{"formula": "NiMnLiAs", "sg": "P-4m2, no. 115", "xc": "ML-r2SCAN", "Poisson's ratio ν": 0.276}
{"formula": "Zn3PtNiY3", "sg": "P-6, no. 174", "xc": "ML-r2SCAN", "Poisson's ratio ν": 0.352}
{"formula": "Sn3ZrV", "sg": "Cmcm, no. 63", "xc": "ML-r2SCAN", "Poisson's ratio ν": 0.235}
{"formula": "VZnRhGe", "sg": "I-4m2", "xc": "ML-r2SCAN", "Poisson's ratio ν": 0.348}
{"formula": "Hf4PdFeLa2", "sg": "Amm2, no. 38", "xc": "ML-r2SCAN", "Poisson's ratio ν": 0.317}
{"formula": "Co8Mn6Zr8As7", "sg": "Fm-3m, no. 225", "xc": "ML-r2SCAN", "Poisson's ratio ν": 0.254}
{"formula": "CaSc4Sb5", "sg": "Immm", "xc": "ML-r2SCAN+rVV10", "Poisson's ratio ν": 0.290}
{"formula": "ScCu2EuBa2O7", "sg": "Ima2, no. 46", "xc": "ML-r2SCAN", "Poisson's ratio ν": 0.286}